rhombohedral RbSr2(CoO3)Br2 (R32) by ML-r²SCAN -> magnitude of dh 0.17 pC/N
tetragonal CrSGeO6 (P4_2nm) by ML-r2SCAN+U and HSE06 -> magnitude of dh 0.24 pC/N
orthorhombic zirconium(IV) fluoride (ZrF4) (P2_12_12_1) by ML-r2SCAN+rVV10 and r2SCAN -> magnitude of dh 0.00 pC/N
ZnBeS2 (Pmc21) by ML-r²SCAN -> magnitude of dh 0.31 pC/N
monoclinic CaSc2SiO6 (Cc) by ML-r²SCAN -> magnitude of dh 4.48 pC/N
rhombohedral TiNb(AsO4)3 (R3c) by ML-r²SCAN -> magnitude of dh 1.07 pC/N
GaMoCl4 (I41md) by ML-r2SCAN+U and HSE06 -> magnitude of dh 2.55 pC/N
tetragonal MgBeSe2 (I-42d) by ML-r²SCAN -> magnitude of dh 0.08 pC/N
rhombohedral RbZn2(AlO3)Br2 (R32) by ML-r²SCAN -> magnitude of dh 0.03 pC/N
orthorhombic Mg3Cd4Si2S10 (Ama2) by ML-r2SCAN+rVV10 and r2SCAN -> magnitude of dh 1.20 pC/N
orthorhombic barium gallate (BaGa2O4) (Ama2) by ML-r²SCAN -> magnitude of dh 1.46 pC/N
orthorhombic Be3Zn3GeS8 (Pmc2_1) by ML-r²SCAN -> magnitude of dh 0.35 pC/N
GdInFe2S6 (Cm) by ML-r²SCAN -> magnitude of dh 3.53 pC/N
Sb2GeO4 (Ama2) by ML-r²SCAN -> magnitude of dh 12.75 pC/N
tetragonal Zn3BeS4 (I-42m) by ML-r²SCAN -> magnitude of dh 0.00 pC/N